Machine-learning estimates, not calculations

Formula  System  Method  Fixed-charge binding energy for Lu_Zr(-1) + Ta_Hf(-3) → Lu_Zr–Ta_Hf(-4) [eV]
Hf0.5Zr0.5O2 in hafnia's polar orthorhombic form, with Hf and Zr in alternate (001) planes  Lu_Zr-Ta_Hf complex  ML-predicted HSE06  -0.24